Within ML-r2SCAN with HSE06 band edges, Al_Sn in S3 Sn1 Sr1 (Pnma, no. 62) (remark: further charges may be stable) is found to have an acceptor ionization energy (0/1-) of 0.36 eV.

V_Ca in Ca6 O15 Rb2 Si4 (P2/c, no. 13) was studied in ML-HSE (remark: further charges may be stable), where its acceptor ionization energy (0/1-) equals 0.86 eV.

C_O in Ca2 O3 Zn1 (Cmc2_1, no. 36) was studied in ML-HSE (remark: further charges may be stable), where its acceptor ionization energy (0/1-) equals 2.93 eV.

Within ML-r2SCAN with HSE06 band edges, Y_Al in Al4 La1 O12 Y3 (R32, no. 155) (remark: further charges may be stable) is found to have an acceptor ionization energy (0/1-) of 6.25 eV.

V_Sn in Cu1 Se3 Sn1 Y1 (Cmcm, no. 63) was studied in ML-r2SCAN+rVV10 with HSE06 band edges (remark: further charges may be stable), where its acceptor ionization energy (0/1-) equals 0.00 eV.

Zn_Ti in Ba2 O10 Pb2 Ti3 (Fmm2, no. 42) was studied in ML-r2SCAN with HSE06 band edges (remark: further charges may be stable), where its acceptor ionization energy (0/1-) equals 0.37 eV.

Within ML-HSE, Zn_N in Ca4 La1 N5 Zn2 (F222, no. 22) (remark: further charges may be stable) is found to have an acceptor ionization energy (0/1-) of 1.53 eV.

Li_Ca in olivine-type calcium thiosilicate was studied in ML-r2SCAN with HSE06 band edges (remark: further charges may be stable), where its acceptor ionization energy (0/1-) equals 1.11 eV.

Within ML-HSE, Ag_Si in ZrSiO4 (zirconium orthosilicate) (I4_1/amd, no. 141) (remark: further charges may be stable) is found to have an acceptor ionization energy (0/1-) of 1.56 eV.

Sb_Sn in Ag2 S2 Sn1 Te1 (Imm2, no. 44) was studied in ML-r2SCAN+rVV10 with HSE06 band edges (remark: further charges may be stable), where its acceptor ionization energy (0/1-) equals 0.74 eV.

Within ML-HSE, Ti_Nb in Ag3 Nb1 S4 (P-43m, no. 215) (remark: further charges may be stable) is found to have an acceptor ionization energy (0/1-) of 0.28 eV.

Within ML-HSE, Mg on Te's site in MgTe (P63mc) (remark: further charges may be stable) is found to have an acceptor ionization energy (0/1-) of 2.75 eV.

Within ML-HSE, Al_Si in Ag1 Sc3 Se7 Si1 (P6_3, no. 173) (remark: further charges may be stable) is found to have an acceptor ionization energy (0/1-) of 0.06 eV.

A vanadium-for-Hf substitution in HfS2 (hafnium disulphide) (P-3m1, no. 164) was studied in ML-r2SCAN+rVV10 with HSE06 band edges (remark: further charges may be stable), where its acceptor ionization energy (0/1-) equals 0.71 eV.

Within ML-r2SCAN with HSE06 band edges, O_P in Mg2 P4 Si1 Sn1 (I-4, no. 82) (remark: further charges may be stable) is found to have an acceptor ionization energy (0/1-) of 1.29 eV.

Within ML-HSE, C_O in MgMoTeO6 (magnesium telluromolybdate) (P2_12_12, no. 18) (remark: further charges may be stable) is found to have an acceptor ionization energy (0/1-) of 2.78 eV.

Within ML-HSE, As on P's site in Ga3AlP4 (I-42m) (remark: further charges may be stable) is found to have an acceptor ionization energy (0/1-) of 2.31 eV.

I_Se in Ba2 Ca1 Se4 Sn1 (P2/m, no. 10) was studied in ML-r2SCAN+rVV10 with HSE06 band edges (remark: further charges may be stable), where its acceptor ionization energy (0/1-) equals 2.14 eV.

Within ML-HSE, As_Se in Cd3 Se4 Zn1 (P-43m, no. 215) (remark: further charges may be stable) is found to have an acceptor ionization energy (0/1-) of 0.71 eV.

Within ML-r2SCAN with HSE06 band edges, Br_O in W2O5 (ditungsten pentoxide) (P2_1, no. 4) (remark: further charges may be stable) is found to have an acceptor ionization energy (0/1-) of 1.26 eV.

Within ML-r2SCAN with HSE06 band edges, O_B in B5 O12 Tm3 (Pmna, no. 53) (remark: further charges may be stable; 4f levels left out) is found to have an acceptor ionization energy (0/1-) of 2.97 eV.

Within ML-r2SCAN with HSE06 band edges, N_O in Ba4 Nb2 O9 (P6_3/m, no. 176) (remark: further charges may be stable) is found to have an acceptor ionization energy (0/1-) of 1.97 eV.

Cl_O in B1 Cu1 O3 (Pmma, no. 51) was studied in ML-HSE (remark: further charges may be stable), where its acceptor ionization energy (0/1-) equals 1.83 eV.

Within ML-r2SCAN with HSE06 band edges, a vanadium-for-Cu substitution in Cu1 F1 S1 Sr1 (P4/nmm, no. 129) (remark: further charges may be stable) is found to have an acceptor ionization energy (0/1-) of 2.38 eV.